Task: estimate the ML-r2SCAN result for AuCa2Cu2 (C2/m).
Answer: Pugh's ratio B/G 2.49

Task: estimate the ML-r2SCAN result for orthorhombic LaYW₂Zn (Imm2, No. 44).
Answer: Pugh's ratio B/G 2.41

Q: What does ML-r2SCAN give for orthorhombic Ag₅Zn₂Ge (Pbam, No. 55)?
A: The Pugh's ratio B/G is 4.57.

Q: What does ML-r2SCAN give for monoclinic Mg₆SiGe₂Ir₉ (P2/m, No. 10)?
A: The Pugh's ratio B/G is 1.92.

Task: estimate the ML-r2SCAN result for trigonal GaSnNbO₆ (P3̄1c, No. 163).
Answer: Pugh's ratio B/G 2.06

Q: What does ML-r2SCAN give for hexagonal Zr₉W₄Pt (P6₃/mmc, No. 194)?
A: The Pugh's ratio B/G is 3.09.

Task: estimate the ML-r2SCAN result for tetragonal HfRh₄Ga₂Si (P4/mmm, No. 123).
Answer: Pugh's ratio B/G 3.02

Q: What does ML-r2SCAN give for tetragonal NdMgSi (I4/mmm, No. 139)?
A: The Pugh's ratio B/G is 1.36.

Task: estimate the ML-r²SCAN+U result for orthorhombic Ta₃V₆Cu₂Pt₃O₂₆ (Cmmm, No. 65).
Answer: Pugh's ratio B/G 2.41

Task: estimate the ML-r2SCAN result for tetragonal SmAu₂Pt (P4₂/mmc, No. 131).
Answer: Pugh's ratio B/G 4.13

Q: What does ML-r2SCAN give for ScTh3Zr3O8 (R-3m)?
A: The Pugh's ratio B/G is 1.91.

Q: What does ML-r2SCAN give for trigonal CaOSc₂P₂ (P3̄m1, No. 164)?
A: The Pugh's ratio B/G is 1.48.

Task: estimate the ML-r2SCAN result for tetragonal Ca₅PdZn₄ (P4/mmm, No. 123).
Answer: Pugh's ratio B/G 1.74

Task: estimate the ML-r²SCAN+rVV10 result for tetragonal Ba₃La₇SnTe₃N₆ (I4̄m2, No. 119).
Answer: Pugh's ratio B/G 1.99

Task: estimate the ML-r2SCAN result for Be4P6N12S (I-43m).
Answer: Pugh's ratio B/G 1.47

Q: What does ML-r2SCAN give for orthorhombic SrMnOS (Cmc2₁, No. 36)?
A: The Pugh's ratio B/G is 2.12.